Within ML-r²SCAN, Mg₂Ni₃Zn [Cmmm] is found to have a states at Fermi level with spin-orbit coupling of 0.290 per eV per atom.